Estimates for ideal, clean interfaces

Fm-3m AgBr(110) on R-3m NaErS2(10-14) / surrogate r2SCAN+rVV10 / ideal work of separation (W$_{sep}$): 0.7 J/m^2
Pmn21 WTe2(001) on F-43m AlSb(110) / surrogate r2SCAN+rVV10 (remark: this method failed a lab check: work of separation) / ideal work of separation (W$_{sep}$): 0.2 J/m^2
tetragonal PdHg (101) on a tetragonal LaCuOS (101) substrate / surrogate r2SCAN+rVV10 (remark: this method failed a lab check: work of separation) / ideal work of separation (W$_{sep}$): 0.9 J/m^2
I-42d ZnGeP2(100) on P21/m HfSe3(001) / surrogate r2SCAN+rVV10 / ideal work of separation (W$_{sep}$): 0.2 J/m^2
cubic Laves phase NdMg$_2$ (111) on a cubic TbHg (111) substrate / surrogate r2SCAN+rVV10 / ideal work of separation (W$_{sep}$): 2.2 J/m^2
F-43m CdS(100) on I-42d CdSnAs2(100) / surrogate r2SCAN+rVV10 / ideal work of separation (W$_{sep}$): 1 J/m^2
Im-3m Li(100) on P-3m1 Sm2O2Se(01-11) / surrogate r2SCAN+rVV10 (remark: this method failed a lab check: work of separation) / ideal work of separation (W$_{sep}$): 1.4 J/m^2
trigonal PtSe$_2$ (0001) on a TaN (10$\bar{1}$1) (P$\bar{6}$m2) substrate / surrogate r2SCAN+rVV10 / ideal work of separation (W$_{sep}$): 2.2 J/m^2
orthorhombic CoB (110) on a cubic RbMnF$_3$ (100) substrate / surrogate r2SCAN+rVV10 (remark: this method failed a lab check: work of separation) / ideal work of separation (W$_{sep}$): 1.3 J/m^2
face-centered cubic Pb (110) on a hexagonal Tc (0001) substrate / surrogate r2SCAN+rVV10 / ideal work of separation (W$_{sep}$): 2.3 J/m^2
cubic LaCd (100) on a cubic ScS (100) substrate / surrogate r2SCAN+rVV10 / ideal work of separation (W$_{sep}$): 1.1 J/m^2
hexagonal Zr (0001) on a tetragonal Sr$_2$TiO$_4$ (001) substrate / surrogate r2SCAN+rVV10 (remark: this method failed a lab check: work of separation) / ideal work of separation (W$_{sep}$): 1.8 J/m^2
Pmn21 Ag3PSe4(010) on F-43m AlAs(111)A / surrogate r2SCAN+rVV10 / ideal work of separation (W$_{sep}$): 1 J/m^2
α-W (100) on a tetragonal Sr$_4$As$_2$O (001) substrate / surrogate r2SCAN+rVV10 (remark: this method failed a lab check: work of separation) / ideal work of separation (W$_{sep}$): 1.6 J/m^2
tetragonal Sr$_4$As$_2$O (001) on a spinel MgSc$_2$S$_4$ (100) substrate / surrogate r2SCAN+rVV10 / ideal work of separation (W$_{sep}$): 0.7 J/m^2
α-Al (100) on a cubic LaRh$_2$ (110) substrate / surrogate r2SCAN+rVV10 / ideal work of separation (W$_{sep}$): 3.5 J/m^2